Estimated by a model fitted to DFT

α-Al2O3, C on O's site next to interstitial Cu by ML-estimated HSE06 (remark: shallow levels aren't counted) → CBM-referenced depth of ε(+4/+3) 6.2 eV
monoclinic HfO2, Ti on Hf's site next to interstitial Cu by ML-HSE06 → equilibrium binding energy at mid-gap 0.41 eV
periclase (MgO), Hf on the Mg sublattice paired with a single Ga atom replacing Mg at nearest-neighbour distance by ML-predicted HSE06 (remark: shallow levels aren't counted) → transition level above valence band (+3/+1) 4.64 eV
sinoite (Si2N2O), P on Si's site next to S on O's site by ML-HSE06 → pair binding energy (P_Si(-3) + S_O(0) → P_Si–S_O(-3)) 1.41 eV